Estimates, from a fitted model

# ML-estimated nanoindentation hardness [GPa]; ML-estimated average atomic volume [Å³]; ML-estimated thermal conductivity [W/(cm K)]; ML-estimated highest optical phonon frequency [cm⁻¹]; ML-estimated shear modulus [GPa]
Lu2Mo2O7: 12.1 11.93 0.034 740 81
ScRh3B0.6C0.4: 8.7 13.33 0.20 630 94
germanium carbide (GeC): 24.4 11.92 5.4 770 164
Pm-3m Al3Rh: 6.7 14.89 0.15 410 75
CHfTi3: 6.6 15.78 0.18 620 74
C2Ru5Si: 10.7 11.59 0.14 720 110
Ta3Si4: 14.0 14.94 0.16 460 131
NbNiZr: 7.3 17.10 0.11 270 46.6